Machine-learning estimates for possibly hypothetical materials (not first-principles results):

Ni$_{6}$PdF$_{11}$ in Cm; ML-r2SCAN+U; stiffness matrix element C$_{12}$ 80 GPa